Values estimated by a neural network

Task: estimate the ML-r2SCAN, of the electrons alone, at long wavelengths result for Hf3SnO8 [I-42m].
Answer: index of refraction (n) 2.16

Q: What does ML-r²SCAN give for TeSeO4 [P3m1]?
A: The index of refraction (n) is 2.13.

Q: What does ML-r²SCAN give for SrGd2Mg3P2O12 [P-1]?
A: The index of refraction (n) is 1.84.

Q: What does ML-HSE06 give for Sr2SiSnBi2O10 [P3m1]?
A: The index of refraction (n) is 2.10.

Task: estimate the ML-r²SCAN result for Ba2YAl2Se3S4 [P-421m].
Answer: index of refraction (n) 2.36

Q: What does ML-HSE06 give for CaAg6F8 [R-3]?
A: The index of refraction (n) is 1.75.

Task: estimate the ML-r²SCAN result for ordered Sr1.5Ca0.5AlFeO5 [Cmmm].
Answer: index of refraction (n) 2.01

Q: What does ML-r²SCAN give for Er4Al4O4SeS3 [P-1]?
A: The index of refraction (n) is 2.73.

Q: What does ML-HSE06 give for KCoN [P63mc]?
A: The index of refraction (n) is 2.45.

Task: estimate the ML-r2SCAN and r2SCAN+rVV10 result for CaMgZnHgO4 [R-3m].
Answer: index of refraction (n) 2.04

Q: What does ML-r²SCAN give for LaGaHfO5 [C2/c]?
A: The index of refraction (n) is 2.00.

Q: What does ML-r²SCAN give for Ba2La4ZnCuO10 [P-1]?
A: The index of refraction (n) is 2.16.

Q: What does ML-r²SCAN give for Sr2As2S6 [P21/c]?
A: The index of refraction (n) is 2.24.

Task: estimate the ML-r2SCAN and r2SCAN+rVV10 result for CoIn2Te4 [I-42m].
Answer: index of refraction (n) 3.12

Q: What does ML-r²SCAN give for AgGaSi3O8 [P-1]?
A: The index of refraction (n) is 1.632.

Task: estimate the ML-r2SCAN, of the electrons alone, at long wavelengths result for TlSmMo2O8 [Pbcn].
Answer: index of refraction (n) 1.95

Task: estimate the ML-r2SCAN+rVV10 and PBEsol result for Pr2Br5 [P21/m].
Answer: index of refraction (n) 2.49

Q: What does ML-HSE06 give for Rb2LaNb2O7Br [P4/mmm]?
A: The index of refraction (n) is 1.92.

Task: estimate the ML-HSE06 result for TeCrAsO6 [C2].
Answer: index of refraction (n) 2.08

Q: What does ML-HSE06 give for BiSbS4 [I41/a]?
A: The index of refraction (n) is 3.08.

Q: What does ML-r2SCAN, of the electrons alone, at long wavelengths give for TeLa2S4 [P-43n]?
A: The index of refraction (n) is 2.94.

Task: estimate the ML-HSE06 result for BaCaGaH5F2 [Pc].
Answer: index of refraction (n) 1.78

Q: What does ML-HSE06 give for BaGeMnS3 [Cmcm]?
A: The index of refraction (n) is 2.59.

Task: estimate the ML-HSE06 result for Be4TiN4 [P2/c].
Answer: index of refraction (n) 2.39

Q: What does ML-HSE06 give for Dy4C2O9 [P212121]?
A: The index of refraction (n) is 1.85.

Task: estimate the ML-r2SCAN and r2SCAN+rVV10 result for Na2MoS4 [Pnma].
Answer: index of refraction (n) 2.16

Q: What does ML-HSE06 give for Sr7Zr(BO3)6 [R-3]?
A: The index of refraction (n) is 1.69.

Q: What does ML-r²SCAN give for RbIF4 [Immm]?
A: The index of refraction (n) is 1.528.

Task: estimate the ML-r2SCAN+U+rVV10 and HSE06 result for Sr3Fe2O5Cl2 [I4/mmm].
Answer: index of refraction (n) 2.02

Task: estimate the ML-HSE06 result for Ni5Al2O8 [C2/m].
Answer: index of refraction (n) 2.03

Task: estimate the ML-r2SCAN+U and HSE06 result for ordered Sr1.5Ca0.5HfO4 [P4mm].
Answer: index of refraction (n) 1.90

Task: estimate the ML-r²SCAN result for ordered Zr0.5Ti0.5S2 [I41/a].
Answer: index of refraction (n) 3.61